Machine-learning estimates, not calculations

According to ML-predicted r²SCAN+rVV10, cubic FeNi3(111) covered by hexagonal Re(10-11) has a work of separation of 5.1 J/m².

At the ML-predicted r²SCAN+rVV10 level, cubic GaN(111)B covered by face-centered cubic Pt(111) (remark: this method failed a lab check: work of separation) shows a work of separation of 2.5 J/m².